{"compound": "La₂S₄O₆·2H₂O", "space_group": "C2, No. 5", "method": "ML-DFT (r2SCAN)", "ε_inf": 3.37}